Task: estimate the ML-r2SCAN+rVV10 result for La0.49Ta0.35Hf0.16O1.93 glass (remark: a learned potential made the glass).
Answer: formation energy -3.55 eV/atom

Task: estimate the ML-r2SCAN+rVV10 result for In0.09Ag0.05Ge0.11Se0.75 glass (remark: a learned potential made the glass).
Answer: formation energy -0.14 eV/atom

Task: estimate the ML-r2SCAN+rVV10 result for amorphous Ba40Hf31Sc29 oxide (remark: a learned potential made the glass).
Answer: formation energy -3.53 eV/atom

Task: estimate the ML-r2SCAN+rVV10 result for Sb-Se-Si glass (23 at.% Se and 20 at.% Si, balance Sb) (remark: a learned potential made the glass).
Answer: formation energy 0.02 eV/atom